Estimated by a model fitted to DFT

We ran ML-predicted r2SCAN+rVV10 on I4/mmm WSi2(101) covered by P6/mmm YGa2(10-11) and found that its work of separation W_sep is 2.3 J/m2.
When I-4 Cu2ZnSnS4(001) covered by Pnma Ni2Ge(001) is calculated with ML-predicted r2SCAN+rVV10 (remark: this method failed a lab check: work of separation), the work of separation W_sep is 2.1 J/m2.
We ran ML-predicted r2SCAN+rVV10 on Cr(110) on TiO2-ended BaTiO3(001) (cubic perovskite structure) (remark: this method failed a lab check: a work of adhesion's change between two substrates) and found that its work of separation W_sep is 2.4 J/m2.
When I-42d AgAlSe2(101) covered by P4_2/mnm MgF2(100) is calculated with ML-predicted r2SCAN+rVV10, the work of separation W_sep is 0.4 J/m2.
We ran ML-predicted r2SCAN+rVV10 on Pnma CaTiO3(100) covered by Fm-3m Pd(110) (remark: this method failed a lab check: work of separation) and found that its work of separation W_sep is 1.4 J/m2.
We ran ML-predicted r2SCAN+rVV10 on I-4 BPO4(100) covered by Pa-3 MgSe2(100) and found that its work of separation W_sep is 0.4 J/m2.
When P6/mmm HfB2(10-11) covered by Fm-3m PtIn2(110) is calculated with ML-predicted r2SCAN+rVV10, the work of separation W_sep is 2.4 J/m2.
When P-3m1 Pr2O3(0001) covered by P4/nmm BiOCl(001) is calculated with ML-predicted r2SCAN+rVV10, the work of separation W_sep is 0.5 J/m2.
When Pbcm PbO(100) covered by P6_3/mmc Ti2GaN(0001) is calculated with ML-predicted r2SCAN+rVV10 (remark: this method failed a lab check: work of separation), the work of separation W_sep is 1 J/m2.
When I222 Ag2BaSnS4(001) covered by Pm-3n V3Ge(110) is calculated with ML-predicted r2SCAN+rVV10 (remark: this method failed a lab check: work of separation), the work of separation W_sep is 3.2 J/m2.
When R-3m RbYS2(0001) covered by Pnma Ir2Si(001) is calculated with ML-predicted r2SCAN+rVV10 (remark: this method failed a lab check: work of separation), the work of separation W_sep is 0.4 J/m2.
When Pm-3m AuZn(111) covered by I4/mmm Mn3Ga(001) is calculated with ML-predicted r2SCAN+rVV10, the work of separation W_sep is 2.8 J/m2.
We ran ML-predicted r2SCAN+rVV10 on Fm-3m YB12(110) covered by Pm-3m FeRh(100) and found that its work of separation W_sep is 5 J/m2.
We ran ML-predicted r2SCAN+rVV10 on Pnma Ca3SiO(110) covered by Pm-3n Mo3Ge(111) (remark: this method failed a lab check: work of separation) and found that its work of separation W_sep is 2 J/m2.
When Pnma Sr3GeO(010) covered by Fm-3m ScB12(100) is calculated with ML-predicted r2SCAN+rVV10 (remark: this method failed a lab check: work of separation), the work of separation W_sep is 2 J/m2.
When Pm-3m Na3OCl(110) covered by Im-3m Mo(100) is calculated with ML-predicted r2SCAN+rVV10 (remark: this method failed a lab check: work of separation), the work of separation W_sep is 1.5 J/m2.
When Fd-3m Bi2Ru2O7(111) on R-3m RbLuSe2(0001) is calculated with ML-predicted r2SCAN+rVV10 (remark: this method failed a lab check: work of separation), the work of separation W_sep is 0.5 J/m2.
We ran ML-predicted r2SCAN+rVV10 on R-3m Ca2PI(0001) covered by R-3m RbSmO2(0001) and found that its work of separation W_sep is 0.2 J/m2.
We ran ML-predicted r2SCAN+rVV10 on P6_222 TaGe2(0001) covered by P-3m1 NiTe2(0001) and found that its work of separation W_sep is 1.3 J/m2.
We ran ML-predicted r2SCAN+rVV10 on Pnna GeAsSe(001) on Pnnm OsP2(010) and found that its work of separation W_sep is 0.4 J/m2.
When P6/mmm TiB2(0001) on P4bm Ba2TiSi2O8(110) is calculated with ML-predicted r2SCAN+rVV10 (remark: this method failed a lab check: work of separation), the work of separation W_sep is 2.6 J/m2.
We ran ML-predicted r2SCAN+rVV10 on Pm-3m NdZn(100) covered by Pnma SrRuO3(010) and found that its work of separation W_sep is 4.8 J/m2.
We ran ML-predicted r2SCAN+rVV10 on Pm-3m ZrIr3(100) covered by C2/m TiO(20-1) and found that its work of separation W_sep is 4.2 J/m2.
We ran ML-predicted r2SCAN+rVV10 on Cmc2_1 Rb2Se3(010) covered by F-43m BN(100) and found that its work of separation W_sep is 0.9 J/m2.
We ran ML-predicted r2SCAN+rVV10 on Fd-3m LiGa(111) covered by P6/mmm MgB2(10-11) and found that its work of separation W_sep is 1.4 J/m2.
When Cmcm CaAg(010) on Fm-3m PtSn2(110) is calculated with ML-predicted r2SCAN+rVV10, the work of separation W_sep is 1.8 J/m2.
When P4_2/mnm IrO2(110) covered by I4/mmm Pt2Si(112) is calculated with ML-predicted r2SCAN+rVV10, the work of separation W_sep is 2.1 J/m2.
When Pbcm TlF(100) covered by P6_3/mmc Ti2AlC(0001) is calculated with ML-predicted r2SCAN+rVV10 (remark: this method failed a lab check: work of separation), the work of separation W_sep is 1 J/m2.
When Pm-3m BaNbO3(110) on Pm-3m LuPd(100) is calculated with ML-predicted r2SCAN+rVV10, the work of separation W_sep is 2.6 J/m2.
When P4/mmm CoPt(101) on P63/mmc Ho(10-10) is calculated with ML-predicted r2SCAN+rVV10, the work of separation W_sep is 4.1 J/m2.
When P4_2/mnm CoF2(101) covered by Pm-3m NbIr3(111) is calculated with ML-predicted r2SCAN+rVV10 (remark: this method failed a lab check: work of separation), the work of separation W_sep is 1.6 J/m2.
We ran ML-predicted r2SCAN+rVV10 on Fm-3m Ag(110) covered by P6_3/mmc Lu(10-10) and found that its work of separation W_sep is 2.6 J/m2.